These notes report only estimates from a machine-learned model of what the named methods would give, not calculations or measurements. Some random noise has been added.

Modelling vanadium on Be's site next to interstitial Fe in wurtzite BeO (P63mc) with ML-predicted HSE06, one finds that the binding energy (positive if they attract) (between neutral defects) is 0.8 eV.
With exchange and correlation described by ML-predicted HSE06, the binding energy Eb (isolated defects minus complex) for neutral defects for a S–Cu defect pair (S_O–Cu_i) in rutile titanium(IV) oxide is 0.6 eV.
Evaluating the binding energy (positive if they attract) (between neutral defects) for the Co(i)-Ni(i) associate in CaF2 (Fm-3m) with ML-predicted HSE06 gives 0.7 eV.
The predicted complex binding energy for neutral pair from neutral constituents (> 0 is attractive) for a Bi atom occupying a N lattice site neighboring a Li atom occupying a Ga lattice site in gallium(III) nitride, using ML-predicted HSE06, is about 3.59 eV.
ML-predicted HSE06 | a tungsten-on-copper substitution complexed with a molybdenum interstitial in Cu₂O (Pn3̄m) | binding energy of the complex (neutral pair from neutral constituents, positive if bound) | about 2.7 eV
